Task: estimate the ML-r²SCAN result for IrLaSi (P2$_{1}$/m).
Answer: imaginary part of the dielectric constant due to interband transitions at 1.5 eV 19.7

Task: estimate the ML-r²SCAN result for TaTi$_{3}$V (Cmcm).
Answer: imaginary part of the dielectric constant due to interband transitions at 1.5 eV 28.4

Q: What does ML-r²SCAN give for Ir$_{5}$TaV$_{4}$ (P4mm)?
A: The imaginary part of the dielectric constant due to interband transitions at 1.5 eV is 29.0.

Q: What does ML-r²SCAN give for AlNb$_{2}$Pt$_{12}$Ti$_{2}$Zn (Imma)?
A: The imaginary part of the dielectric constant due to interband transitions at 1.5 eV is 35.0.

Q: What does ML-r²SCAN give for Ga$_{3}$In$_{4}$Zn (Pmna)?
A: The imaginary part of the dielectric constant due to interband transitions at 1.5 eV is 39.2.

Task: estimate the ML-r²SCAN result for B$_{3}$ScSn$_{2}$ (P$\bar{3}$m1).
Answer: imaginary part of the dielectric constant due to interband transitions at 1.5 eV 23.3

Q: What does ML-r²SCAN give for La3Al6FeAgAu5 (R3m)?
A: The imaginary part of the dielectric constant due to interband transitions at 1.5 eV is 22.0.

Q: What does ML-r²SCAN give for SnTi (P2$_{1}$3)?
A: The imaginary part of the dielectric constant due to interband transitions at 1.5 eV is 21.8.

Q: What does ML-r²SCAN give for Rh$_{2}$ScZr$_{2}$ (I4/mmm)?
A: The imaginary part of the dielectric constant due to interband transitions at 1.5 eV is 24.8.

Q: What does ML-r²SCAN give for Au$_{4}$Ba$_{5}$Nb$_{9}$Pd$_{3}$Re$_{6}$ (P4/mmm)?
A: The imaginary part of the dielectric constant due to interband transitions at 1.5 eV is 22.9.

Q: What does ML-r²SCAN give for BaLaAu2Zn2 (Pma2)?
A: The imaginary part of the dielectric constant due to interband transitions at 1.5 eV is 20.0.

Task: estimate the ML-r²SCAN result for DyNiSi (Pnma).
Answer: imaginary part of the dielectric constant due to interband transitions at 1.5 eV 17.8

Q: What does ML-r²SCAN give for CaAu8Pt4 (I4/mmm)?
A: The imaginary part of the dielectric constant due to interband transitions at 1.5 eV is 21.0.

Task: estimate the ML-r²SCAN result for Cu7PdRu3 (C2/m).
Answer: imaginary part of the dielectric constant due to interband transitions at 1.5 eV 41.2

Task: estimate the ML-r²SCAN result for Co$_{9}$FeIr$_{2}$Si$_{3}$V$_{6}$ (P6$_{3}$/mmc).
Answer: imaginary part of the dielectric constant due to interband transitions at 1.5 eV 40.6

Q: What does ML-r²SCAN give for Zn2Ti3N5 (Cmc21)?
A: The imaginary part of the dielectric constant due to interband transitions at 1.5 eV is 2.91.

Q: What does ML-r²SCAN give for Nd$_{3}$Ni$_{2}$Pd$_{6}$Si$_{4}$ (P$\bar{4}$m2)?
A: The imaginary part of the dielectric constant due to interband transitions at 1.5 eV is 17.1.

Q: What does ML-r²SCAN give for NiSc$_{4}$Zn (Cmmm)?
A: The imaginary part of the dielectric constant due to interband transitions at 1.5 eV is 18.4.

Task: estimate the ML-r²SCAN result for Ag$_{2}$Sn$_{9}$Sr$_{6}$YZn$_{10}$ (Cmcm).
Answer: imaginary part of the dielectric constant due to interband transitions at 1.5 eV 21.4

Task: estimate the ML-r²SCAN result for AlScTa$_{2}$ (P4mm).
Answer: imaginary part of the dielectric constant due to interband transitions at 1.5 eV 30.3

Q: What does ML-r²SCAN give for Ba$_{3}$Pt$_{4}$Si$_{16}$ (I4/mmm)?
A: The imaginary part of the dielectric constant due to interband transitions at 1.5 eV is 17.9.

Q: What does ML-r²SCAN give for AlIr$_{2}$Si (P4/mmm)?
A: The imaginary part of the dielectric constant due to interband transitions at 1.5 eV is 10.8.

Q: What does ML-r²SCAN give for AgMg$_{5}$Ti$_{6}$ (Cmmm)?
A: The imaginary part of the dielectric constant due to interband transitions at 1.5 eV is 30.0.

Task: estimate the ML-r²SCAN+rVV10 result for GaLa$_{4}$S$_{2}$Se (P2/m).
Answer: imaginary part of the dielectric constant due to interband transitions at 1.5 eV 10.9

Task: estimate the ML-r²SCAN result for Sr2YZn3Ge4 (P-4m2).
Answer: imaginary part of the dielectric constant due to interband transitions at 1.5 eV 14.8

Task: estimate the ML-r²SCAN result for Sn$_{3}$V$_{4}$ (Cmcm).
Answer: imaginary part of the dielectric constant due to interband transitions at 1.5 eV 25.2

Task: estimate the ML-r²SCAN+rVV10 result for La$_{4}$PbSbSc$_{5}$Se$_{6}$ (R$\bar{3}$m).
Answer: imaginary part of the dielectric constant due to interband transitions at 1.5 eV 6.4

Task: estimate the ML-r²SCAN result for BaGa$_{2}$IrSc (P4/mmm).
Answer: imaginary part of the dielectric constant due to interband transitions at 1.5 eV 13.3

Task: estimate the ML-r²SCAN+rVV10 result for InPYb$_{3}$ (C2/m).
Answer: imaginary part of the dielectric constant due to interband transitions at 1.5 eV 13.6

Q: What does ML-r²SCAN give for Cu$_{2}$GePdSe$_{4}$ (I$\bar{4}$)?
A: The imaginary part of the dielectric constant due to interband transitions at 1.5 eV is 6.10.

Task: estimate the ML-r²SCAN result for La8Ni2Ru (C2/m).
Answer: imaginary part of the dielectric constant due to interband transitions at 1.5 eV 29.0

Q: What does ML-r²SCAN give for AgPt$_{4}$Y$_{3}$Zn$_{10}$ (Imma)?
A: The imaginary part of the dielectric constant due to interband transitions at 1.5 eV is 23.9.